{"compound": "Cd2Nb3", "space_group": "R32, no. 155", "method": "ML-r²SCAN", "density of states at the Fermi energy [per eV per atom]": 0.73}
{"compound": "AgGeSbSe3", "space_group": "P1", "method": "ML-HSE06", "estimated minimum direct band gap [eV]": 1.28}
{"compound": "Ga4MnZnSe8", "space_group": "P-4, no. 81", "system": "300 K", "method": "ML-r2SCAN+rVV10", "median v_g of heat-carrying phonons [km/s]": 2.09}
{"compound": "HgTl4F5", "space_group": "Immm, no. 71", "method": "ML-r2SCAN + spin-orbit coupling", "magnitude of the valence-band spin splitting [meV]": 0.00}
{"compound": "IrSi (010) [Pnma] deposited on InGaO3 (11-20) [P63/mmc]", "method": "ML-r2SCAN+rVV10", "interface dipole Δ [eV]": 1.05}
{"compound": "Al2TeSe2", "space_group": "I41md, no. 109", "method": "ML-r²SCAN", "double refraction": 0.043}
{"compound": "Ti3SiO8", "space_group": "I-42m, no. 121", "system": "manganese substitutional on titanium (MnTi)", "method": "ML-DD-RSH-CAM", "remark": "further charges may be stable", "E_c − ε(0/+1) [eV]": 3.60}
{"compound": "Ba6Ca2Al6Cu4Sn3", "space_group": "Immm", "method": "ML-r²SCAN", "bulk modulus [GPa]": 34}